{"formula": "amorphous Zr0.8Zn0.2O1.8 on Ge", "xc": "ML-r2SCAN with hybrid band edges", "remark": "a learned potential made the glass; this method failed a lab check", "ΔE_c (barrier for electrons) [eV]": 2.2}
{"formula": "a-La0.6Si0.4O1.7–Ge7Sn interface", "xc": "ML-r2SCAN with hybrid band edges", "remark": "a learned potential made the glass; this method failed a lab check", "ΔE_c (barrier for electrons) [eV]": 3.7}
{"formula": "a-Ge0.8Ta0.2O2.1–GaN interface", "xc": "ML-r2SCAN with hybrid band edges", "remark": "a learned potential made the glass; this method failed a lab check", "ΔE_c (barrier for electrons) [eV]": 1.3}
{"formula": "a-Al0.5La0.5O1.09N0.27–Si interface", "xc": "ML-r2SCAN with hybrid band edges", "remark": "a learned potential made the glass; this method failed a lab check", "ΔE_c (barrier for electrons) [eV]": 1.5}